{"formula": "interface of YInO3 with Pb0.5Ca0.5HfO3 on PbHfO3(001)", "xc": "an ML model of a dielectric-dependent hybrid with spin–orbit coupling", "remark": "this method failed a lab check", "CBO (Ca0.5Pb0.5HfO3 relative to YInO3) [eV]": 0.50}
{"formula": "interface of PbTiO3 with Pb0.5Ba0.5HfO3 on SrZr0.75Hf0.25O3(001)", "xc": "an ML model of a dielectric-dependent hybrid with spin–orbit coupling", "remark": "this method failed a lab check", "CBO (Ba0.5Pb0.5HfO3 relative to PbTiO3) [eV]": 1.50}
{"formula": "interface of β-Al1.25In0.25Ga0.5O3 with β-Al1.5In0.25Ga0.25O3 on β-AlGaO3(−201)", "xc": "an ML model of a dielectric-dependent hybrid with spin–orbit coupling", "remark": "this method failed a lab check", "CBO (β-Al1.5In0.25Ga0.25O3 relative to β-Al1.25In0.25Ga0.5O3) [eV]": 0.24}
{"formula": "AgNbO3/LaGaO3 on SrTiO3(001)", "xc": "an ML model of a dielectric-dependent hybrid with spin–orbit coupling", "remark": "this method failed a lab check", "CBO (LaGaO3 relative to AgNbO3) [eV]": 2.60}
{"formula": "interface of LaY0.25Al0.75O3 with LaSc0.5Al0.5O3 on NdScO3(001)", "xc": "an ML model of a dielectric-dependent hybrid with spin–orbit coupling", "remark": "this method failed a lab check", "CBO (LaAl0.5Sc0.5O3 relative to LaAl0.75Y0.25O3) [eV]": 0.08}
{"formula": "interface of LaY0.25Al0.75O3 with NaSbO3 on Sr0.5Pb0.5TiO3(001)", "xc": "an ML model of a dielectric-dependent hybrid with spin–orbit coupling", "remark": "this method failed a lab check", "CBO (NaSbO3 relative to LaAl0.75Y0.25O3) [eV]": -3.76}
{"formula": "interface of SrTi0.75Zr0.25O3 with KNb0.5Ta0.5O3 on SrSnO3(001)", "xc": "an ML model of a dielectric-dependent hybrid with spin–orbit coupling", "remark": "this method failed a lab check", "CBO (KTa0.5Nb0.5O3 relative to SrZr0.25Ti0.75O3) [eV]": -0.40}
{"formula": "interface of β-Ga0.75Al1.25O3 with β-Ga1.25Al0.75O3 on β-Al0.25Ga1.75O3(010)", "xc": "an ML model of a dielectric-dependent hybrid with spin–orbit coupling", "remark": "this method failed a lab check", "CBO (β-Al0.75Ga1.25O3 relative to β-Al1.25Ga0.75O3) [eV]": -0.53}